Estimates for ideal, clean interfaces

Task: estimate the estimated r²SCAN+rVV10 result for Pm-3n Nb3Te(111) on C2/m Hf2Te(100).
Answer: work of separation 2.33 J/m²

Q: What does estimated r²SCAN+rVV10 give for the WB(001)/ScRh3(100) interface?
A: The work of separation is 5.01 J/m².